# A fitted model's guesses for materials that may not exist

Cu2SiSeS2 in Imm2, P on Si's site by ML-DD-RSH-CAM (remark: further charges may be stable) => (+1/0) donor level above the valence band 0.72 eV
AgO₂Rh in R3̄m, interstitial silver (Agᵢ) by ML-r2SCAN with HSE06 band edges (remark: further charges may be stable) => (+1/0) donor level above the valence band 1.97 eV